# Properties predicted by machine learning (not calculations)

| crystal | functional | remark | modulus of elasticity [GPa] |
|---|---|---|---|
| amorphous Ta81P11Co8 | ML-DFT-r2SCAN | a learned potential made the glass; the modulus is about 15% above a fully relaxed glass's | 165 |
| amorphous Zr0.81Nb0.15Ge0.04O2.075 | ML-r²SCAN+rVV10 | a learned potential made the glass | 129 |
| amorphous Al0.72Sr0.21Ca0.07O1.36 | ML-r²SCAN+rVV10 | a learned potential made the glass | 99 |
| amorphous Co24Nb20Ta7Zr49 | ML-DFT-r2SCAN | a learned potential made the glass; the modulus is about 15% above a fully relaxed glass's | 83 |
| amorphous Ag32S33Si35 | ML-r²SCAN+rVV10 | a learned potential made the glass | 54 |
| amorphous In78Sn12Zn6Co4 oxide | ML-r²SCAN+rVV10 | a learned potential made the glass | 110 |
| amorphous Si0.64Hf0.36O2 | ML-r²SCAN+rVV10 | a learned potential made the glass | 77 |
| amorphous Se64Si36 | ML-r²SCAN+rVV10 | a learned potential made the glass | 14.4 |
| amorphous Ta80Si14Ti6 oxide | ML-r²SCAN+rVV10 | a learned potential made the glass | 88 |
| amorphous Ge0.85Y0.15OxNy (N/(N+O) = 0.08) | ML-r²SCAN+rVV10 | a learned potential made the glass | 70 |
| amorphous Zn-Ge-Bi-O (cation ratio Zn:Ge:Bi = 66:28:6) | ML-r²SCAN+rVV10 | a learned potential made the glass | 79 |
| amorphous Si0.57C0.43 (density 2.569 g/cm³) | ML-r²SCAN+rVV10 | a learned potential made the glass | 210 |
| amorphous Ta0.6Zr0.3N0.1 | ML-DFT-r2SCAN | a learned potential made the glass; the modulus is about 15% above a fully relaxed glass's | 124 |
| amorphous Si57Ti27Al16 oxide | ML-r²SCAN+rVV10 | a learned potential made the glass | 72 |
| amorphous In23Te77 | ML-r²SCAN+rVV10 | a learned potential made the glass | 22.3 |
| amorphous Hf0.76Si0.19Al0.05OxNy (N/(N+O) = 0.48) | ML-r²SCAN+rVV10 | a learned potential made the glass | 161 |